Estimates for ideal, clean interfaces

estimated r²SCAN+rVV10 run on Li2AgSb (100) with a V3Si (100) overlayer (remark: this method failed a lab check: work of separation) finished: separation work = 2.25 J/m²
estimated r²SCAN+rVV10 run on Pd (110) with an YIr2 (100) overlayer finished: separation work = 4.34 J/m²
estimated r²SCAN+rVV10 run on Pt3Ge (101) with an Ag (100) overlayer finished: separation work = 2.57 J/m²
estimated r²SCAN+rVV10 run on Pm-3m TiTc(110) on P-3m1 Ag2F(01-11) finished: separation work = 2.83 J/m²